Neither calculated nor measured, every value below is a machine-learned model's estimate of what the named method would find. Some random noise has been added.

In this work, the neutral-pair binding energy for the W interstitial adjacent to the Pd_i defect in SnO2 at the ML-predicted HSE06 level is 1.39 eV.
The interfacial work of separation that ML-predicted r2SCAN+rVV10 assigns to Cr(110) bonded to rock salt-type KCl(110) with 0.22 ML of Ti in between (remark: this method failed a lab check: a work of adhesion's change between two substrates) is about 0.9 J/m2.
Method: ML-predicted r2SCAN+rVV10; property: interfacial work of separation (both surfaces relaxed, impurity retained by the one that binds it more strongly); structure: Cr(110) in contact with NaTaO3(001) (orthorhombic perovskite structure) across an interface containing F at 8.6 atoms per nm² (remark: this method failed a lab check: a work of adhesion's change between two substrates); value: 1.2 J/m2.
The ML-predicted r2SCAN data give the relaxed work of adhesion for the Cu(111)-on-anti-anatase-type Mo2N(001) interface carrying Cl at a coverage of 0.40 ML (remark: not checked against measurements) as about 0.4 J/m2.
What does ML-predicted r2SCAN give for the relaxed separation work of a film of Cu(001) on Fe2P-type Pd2Si(11-21) with B at a dose of 8.5e14 cm^-2 at the interface (remark: not checked against measurements)? 1.96 J/m2.
Applied to Sn(100) bonded to Ta2O5(100) (B-type pentoxide structure) with N at an areal density of 11.2 nm^-2 in between (remark: not checked against measurements), ML-predicted r2SCAN gives the interfacial work of separation as 0.22 J/m2.
We consider Sb occupying one Si site with substitutional Zn on the Ge site as its nearest neighbour in SiGe (F-43m), for which the ML-predicted HSE06 neutral-pair binding energy is 1.6 eV.
For Mo at an interstitial site next to one Cr atom in an interstitial position in silicon, ML-predicted HSE06 gives the binding energy (energy released when two neutral defects form a neutral pair) as 1.46 eV.
The predicted interfacial work of separation for Ta(110) bonded to anti-rutile-type Ti2N(111) with 0.19 ML of Al in between (remark: this method has passed no lab check, and failed one on pairs that react), using ML-predicted r2SCAN+rVV10, is 3.52 J/m2.
Note on the 1NN complex of the C_i defect with the Sc-on-Mg substitution in MgO (remark: all defects neutral): pairwise binding energy with ML-predicted HSE06 is about 4.2 eV.
Method: ML-predicted HSE06; property: sequential binding energy (energy with which the preformed neutral cluster holds one further neutral interstitial); structure: the W_i defect added to the B4V complex in silicon; value: 4.12 eV.
The work of separation (relaxed separated slabs minus the joined interface, per unit area, with the impurity on its preferred side) obtained with ML-predicted r2SCAN+rVV10 for Cu(111)/rock salt-type CaO(001) with a sheet density of 1.1e15 H atoms per cm² between film and substrate (remark: this method failed a lab check: a work of adhesion's change between two substrates) is 0.8 J/m2.
Result for the nearest-neighbour pair of interstitial Hf and Ta on the Cd sublattice in zinc-blende CdTe, ML-predicted HSE06 level, defect-pair binding energy (all species neutral, positive for attraction): about 1.49 eV.
The ML-predicted r2SCAN value of the work of separation after relaxation for an overlayer of Pb(001) on Ti-ended 211 MAX-type Ti2AlC(0001) with Mg at 13.5 atoms per nm² at the buried interface (remark: not checked against measurements) is 1.0 J/m2.
